Estimates only: a machine-learned model predicted what each named method would give, and no value below is a calculation or measurement. Some random noise has been added.

Note that the ML-predicted HSE06 pair binding energy for neutral defects (energy cost of separating the pair) for Ta on Ga's site next to interstitial Zr in wurtzite GaN (P63mc) is -0.3 eV.
With ML-predicted HSE06, the binding energy (positive if they attract) (between neutral defects) for a nearest-neighbor Fe$_{i}$–Fe$_{i}$ pair in h-BN (P6$_3$/mmc, hexagonal) is 1.4 eV.
For reference, the ML-predicted HSE06 binding energy (positive if they attract) (between neutral defects) for a Ru_i-Pd_i pair in zinc-blende gallium(III) phosphide (F-43m) is 0.7 eV.
For a complex of Mn at a site normally held by Mo and one Te atom in place of a host Se atom at nearest-neighbour separation in single-layer MoSe₂ (remark: all defects neutral), we find the ML-predicted HSE06 binding energy to be 0.42 eV.
Turning to H on O's site next to Zr on Si's site in α-quartz SiO2 (P3221), the ML-predicted HSE06 pair binding energy for neutral defects (energy cost of separating the pair) amounts to 0.8 eV.
Checked the ML-predicted HSE06 binding energy (positive if they attract) (between neutral defects) for Au on Al's site next to Cd on Al's site in theta-Al2O3 (C2/m) and got 1.3 eV.
Our ML-predicted HSE06 estimate of the binding energy (positive if they attract) (between neutral defects) for a vacancy of O next to interstitial Mo in tetragonal SrTiO3 (I4/mcm) is 1.8 eV.
The binding energy Eb (positive means attraction) for neutral pair from neutral constituents that ML-predicted HSE06 assigns to the Zr_i–O_Te pair in cubic CdTe is 2.14 eV.
